Machine-learning estimates for possibly hypothetical materials (not first-principles results).

| formula | symmetry | functional | Im ε_inter at ħω = 1.25 eV |
|---|---|---|---|
| Ti3Pd4In | Pmma, orthorhombic | ML-r²SCAN | 30.3 |
| Ti4ScSi7 | I-4m2, tetragonal | ML-r²SCAN | 27.8 |
| ScIr4Ru | F-43m, cubic | ML-r²SCAN | 57.7 |
| Y3Sc2Co9Ir2Au2 | R3m | ML-r²SCAN | 37.3 |
| Sc6Ag5Al | Cmmm | ML-r²SCAN | 12.4 |
| SrPt2GaAl | P4/nmm, tetragonal | ML-r²SCAN | 25.6 |
| Pt2PdSc | P4/mbm, tetragonal | ML-r²SCAN | 18.3 |
| V10Cr3Fe3 | P-31m, trigonal | ML-r²SCAN | 44.9 |
| TaVCo2Si2 | Pmc21 | ML-r²SCAN | 36.9 |
| LaMgIrCd3 | C2 | ML-r²SCAN | 27.4 |
| Cu2Si | Cmcm, orthorhombic | ML-r²SCAN | 38.8 |
| BaAg2Al4 | Cmmm, orthorhombic | ML-r²SCAN | 33.9 |
| Zr5Ge4N | Immm, orthorhombic | ML-r²SCAN | 21.2 |
| CsEu(NH2)3 | R-3 | ML-r²SCAN | 1.20 |
| MgRhPdIr | I-4m2, tetragonal | ML-r²SCAN | 51.4 |
| Ta3Ga3C | Fd-3m, cubic | ML-r²SCAN | 28.9 |
| MnFe4Ge3 | Pm, monoclinic | ML-r²SCAN | 28.8 |
| TiPtAlAu | I-4m2, tetragonal | ML-r²SCAN | 30.3 |
| IrHgIn2 | P4_2/mnm, tetragonal | ML-r2SCAN+rVV10 | 13.8 |
| MgScAl2FeRu3 | P3m1 | ML-r²SCAN | 33.8 |
| Nd3Ni4B2Ir9 | P6/mmm | ML-r²SCAN | 43.6 |
| BaCo3Cu3Ag6 | P3m1 | ML-r²SCAN | 28.4 |
| Y2PtGe | Amm2, orthorhombic | ML-r²SCAN | 23.6 |
| Ca4MnSn3Os8 | R-3m, rhombohedral | ML-r²SCAN | 31.9 |
| La4Al11Pt2W2 | C2/c, monoclinic | ML-r²SCAN | 29.1 |
| Zr2Au3O4 | Cmce | ML-r²SCAN | 5.07 |
| Ce2LaPd4Sn3 | Cmcm | ML-r²SCAN | 23.0 |
| YAl6Sb4 | P-6m2 | ML-r²SCAN | 31.8 |
| SrOs2InGe | P-4m2, tetragonal | ML-r²SCAN | 24.7 |
| CaYPd | I4/mmm, tetragonal | ML-r2SCAN+rVV10 | 24.2 |
| Y4AuAsTe2 | P2/m | ML-r2SCAN+rVV10 | 9.9 |
| HfV3Cr4B16 | C2, monoclinic | ML-r²SCAN | 36.1 |